Estimates, from a fitted model

For each compound: ML-estimated second-order elastic constant C44 [gigapascals]; ML-estimated shear modulus [GPa]
Mn$_{3}$Al$_{2}$(GeO$_{4}$)$_{3}$, 89, 85
HNO$_{3}$, 7.9, 8.1
Ni$_{54}$Mn$_{23}$Hg$_{23}$, 75, 38.1
CrNi, 153, 109
Cr$_{3}$B$_{2}$, 210, 191
Li$_{6}$Ca$_{3}$Mg$_{2}$Si$_{4}$, 34.7, 31.6
Zr$_{0.85}$Ta$_{0.15}$, 33.9, 36.2
Tb$_{0.4}$Gd$_{0.6}$, 21.7, 21.8
AlVN [Im-3m, #229], 128, 121
TeO (tellurium monoxide), 27.1, 24.0
NbDySc [Im-3m], 26.6, 26.4
Ni$_{0.8}$Pd$_{0.2}$, 112, 73
Sr3Y2B6O15, 46.0, 48.3
Fe$_{2.94}$Cu$_{0.06}$Ge, 74, 61
CeNb$_{6}$, 24.5, 31.5
BaEu$_{2}$Ti$_{2}$H$_{2}$O$_{9}$, 55, 56